# Predictions of a model fitted to DFT for possibly hypothetical materials

Bi3Lu on amorphous ZrO2 was studied in ML-r2SCAN (remark: a learned potential made the glass), where its work of separation with slabs frozen at the interface geometry equals 1.48 J m-2. crystalline VN on amorphous Al2O3 with 7 O/nm² between them was studied in ML-r2SCAN (remark: a learned potential made the glass), where its work of separation with slabs frozen at the interface geometry equals 2.91 J m-2. crystalline TaAlN2 on amorphous HfO2 was studied in ML-r2SCAN (remark: a learned potential made the glass), where its work of separation with slabs frozen at the interface geometry equals 2.59 J m-2. Sb3Al on amorphous HfO2, with 4.5 O/nm² at the interface was studied in ML-r2SCAN (remark: a learned potential made the glass), where its work of separation with slabs frozen at the interface geometry equals 2.95 J m-2.